Approximate values from a learned model (not calculations)

Li8Al3Si16Pd21 (Cm, #8); ML-r2SCAN; ΔE_f -0.62 eV per atom